Surrogate-model predictions

hafnium oxide (HfO2) in Pca21, no. 29, silver–sodium defect pair (Ag_Hf–Na_i) by ML-predicted hybrid DFT (HSE06) → binding energy for Ag_Hf^0 + Na_i^+1 → (Ag_Hf–Na_i)^+1 (> 0 is attractive) 0.5 eV
beta-Si3N4 in P63/m, Nb on Si's site next to a vacancy of Si by estimated hybrid DFT (HSE06) → binding energy for neutral defects (> 0 is attractive) 3.92 eV
C in Fd-3m, interstitial Mn next to interstitial Na by ML-estimated hybrid DFT (HSE06) → binding energy for neutral defects (> 0 is attractive) 2.55 eV
zinc blende ZnS in F-43m, No. 216, B atom occupying a Zn lattice site paired with an As atom occupying a S lattice site by ML-estimated hybrid DFT (HSE06) → binding energy for As_S^0 + B_Zn^+1 → (As_S–B_Zn)^+1 (> 0 is attractive) 0.62 eV
α-quartz GeO2 in P3121, Y on Ge's site next to interstitial Cr by ML-predicted hybrid DFT (HSE06) → binding energy for Y_Ge^-1 + Cr_i^0 → (Y_Ge–Cr_i)^-1 (> 0 is attractive) 0.73 eV
alpha-quartz SiO2 in P3221, Fe on Si's site next to Sn on Si's site by ML-estimated hybrid DFT (HSE06) → binding energy for Fe_Si^-1 + Sn_Si^-1 → (Fe_Si–Sn_Si)^-2 (> 0 is attractive) -0.75 eV
diamond cubic Si in Fd-3m, As on Si's site next to interstitial Be by ML-estimated hybrid DFT (HSE06) → binding energy for n-type limit, EF = Ec (> 0 is attractive) 0.29 eV
bixbyite indium oxide in Ia-3, no. 206, tungsten–tungsten defect pair (W_In–W_In) by ML-estimated hybrid DFT (HSE06) → binding energy for EF = Ev + Eg/2 (> 0 is attractive) -2.49 eV
rutile tin dioxide in P42/mnm, no. 136, nitrogen–yttrium defect pair (N_O–Y_Sn) by ML-estimated hybrid DFT (HSE06) → binding energy for neutral defects (> 0 is attractive) 0.48 eV
gallium nitride (GaN), sulfur–fluorine defect pair (S_N–F_i) by surrogate hybrid DFT (HSE06) → binding energy for EF = Ev + Eg/2 (> 0 is attractive) 0.67 eV
hexagonal lanthanum oxide in P-3m1, no. 164, gallium–nitrogen defect pair (Ga_La–N_O) by ML-predicted hybrid DFT (HSE06) → binding energy for Ga_La^-2 + N_O^-1 → (Ga_La–N_O)^-3 (> 0 is attractive) 0.07 eV
cadmium telluride (CdTe), sodium–antimony defect pair (Na_Cd–Sb_Cd) by ML-hybrid DFT (HSE06) → binding energy for Na_Cd^-1 + Sb_Cd^+1 → (Na_Cd–Sb_Cd)^0 (> 0 is attractive) 0.37 eV